Estimates for ideal, clean interfaces

Crystal, Method, Remark, Ideal work of separation (W_sep) [J m-2]
TiW (111) [bcc (111)] on top of Ca2PI (0001), estimated r2SCAN+rVV10, this method failed a lab check: work of separation, 0.61
I4/mmm Bi2O2Te(112) on I41/a BaMoO4(101), estimated r2SCAN+rVV10, -, 0.66